Crystal	Space group	Case	Method	Remark	Result
SrMg2(AsO4)2	R-3	T/K = 300	ML-r2SCAN	-	lattice thermal conductivity without isotope scattering 1.96 W/mK
Li4GeSiO6	C2	-	ML-r2SCAN	-	E_f -2.38 eV atom⁻¹
interface between BaSb and a-Al2O3	-	-	ML-r2SCAN	a learned potential made the glass	rigid work of separation 1.37 J/m2
KSrNb5O9	P4mm	-	ML-r2SCAN	-	bulk modulus 190 GPa
1L GeS/Rh(100) interface	-	-	ML-r2SCAN+rVV10 with HSE06 band edges	this method failed a lab check	Ec − EF at the interface 0.76 eV
1L BiOCl/NiSi2(110) interface	-	-	ML-r2SCAN+rVV10	-	unrelaxed W_sep 0.27 J/m2
LiCaAs	Pnma	-	ML-r2SCAN	-	direction-averaged phonon thermal conductivity of the isotopically pure crystal at 300 K from the Boltzmann transport equation with r2SCAN 4.9 W/mK
AlAs/Al0.25Ga0.75As0.4375P0.5625 heterostructure, (110) orientation, at the in-plane lattice constant of In0.3125Ga0.6875As	-	-	ML-HSE06 + SOC	this method failed a lab check	VBO (AlAs relative to Al0.25Ga0.75As0.4375P0.5625) -0.29 eV
interface between crystalline TaAlN2 and a-Al2O3	-	-	ML-r2SCAN	a learned potential made the glass; this method failed a lab check	effective work function 4.03 eV
Au2Al2Se3S	C2	S_Al	ML-DD-RSH-CAM	further charges may be stable	transition level ε(-/0) measured from the VBM 1.05 eV
Y2MgMn6In18Ni9	P4mm	-	ML-r2SCAN	-	E_f -0.22 eV atom⁻¹
LaSb5O12(10-14) contacted by Ta2C(01-11)	-	-	ML-r2SCAN+rVV10 with HSE06 band edges	this method failed a lab check	Ec − EF at the interface 1.28 eV
Ni2TiSi2O8	P-1	-	ML-HSE06	-	estimated band gap 4.09 eV
Be8ZnCd7Te14Se2	P-4m2	-	ML-HSE06	-	estimated band gap 2.29 eV
Sr6MgRu2O12	C2/m	-	ML-HSE06	-	estimated band gap 2.49 eV
SrCu2Sn2 (100) surface	C2/m	-	ML-r2SCAN	-	work function 2.22 eV
KTa0.75Nb0.25O3/Y0.5Bi0.5Al0.25Sc0.75O3 heterostructure, (001) orientation, at the in-plane lattice constant of KTaO3	-	-	an ML model of a dielectric-dependent hybrid + SOC	this method failed a lab check	CBO (Y0.5Bi0.5Al0.25Sc0.75O3 relative to KTa0.75Nb0.25O3) 1.58 eV
1L SnS2/Co(0001) interface	-	-	ML-r2SCAN+rVV10	-	unrelaxed W_sep 3.56 J/m2
Ga2SiN3	Cm	-	ML-DD-RSH-CAM with spin-orbit coupling	-	estimated band gap 4.02 eV
Sb4(P2Se6)3	P2_1/c	C_Se	ML-HSE06	further charges may be stable	transition level ε(-/0) measured from the VBM 0.80 eV
NaZn4AsP2	R-3m	-	ML-r2SCAN	-	hole effective mass 0.52 m_0
GaAs0.8125Sb0.1875/GaP0.6875Sb0.3125 heterostructure, (110) orientation, at the in-plane lattice constant of Ge	-	-	ML-HSE06 + SOC	this method failed a lab check	CBO (GaP0.6875Sb0.3125 relative to GaAs0.8125Sb0.1875) 0.28 eV
FeAuSe2	Pna2_1	T/K = 300	ML-r2SCAN+rVV10	-	lattice thermal conductivity without isotope scattering 0.55 W/mK
BiMg2MnO6	Cccm	-	ML-r2SCAN+U	-	bulk modulus 104 GPa
LuSi/GaN(10-10) Schottky junction	-	-	ML-r2SCAN with HSE06 band edges	this method failed a lab check	Ec − EF at the interface 0.94 eV
LaP(100)/NiH2(110) [P4_2/mnm] stack	-	-	ML-r2SCAN+rVV10 with HSE06 band edges	-	VBO (LaP relative to NiH2) 1.43 eV
Al2SiSe	I-42d	-	ML-HSE06	-	estimated band gap 1.77 eV
Cu(111) coating on Ti-terminated CaTiO3(010)	-	-	ML-r2SCAN+rVV10	this method failed a lab check	work of separation 1.09 J/m2
1L ZrS2/Re(10-10) interface	-	-	ML-r2SCAN+rVV10	-	unrelaxed W_sep 2.69 J/m2
glassy Ti15.4Nb8.4Ge5Ca4.7O66.5	-	-	ML-r2SCAN with HSE06's shift	a learned potential made the glass; this method failed a lab check	estimated optical gap E_opt from Tauc extrapolation 4.22 eV
1L PtSe2/Co(10-10) interface	-	-	ML-r2SCAN+rVV10 with HSE06 band edges	this method failed a lab check	Ec − EF at the interface 1.10 eV
Ba2O (0001) surface	P3m1	-	ML-r2SCAN	-	work function 2.94 eV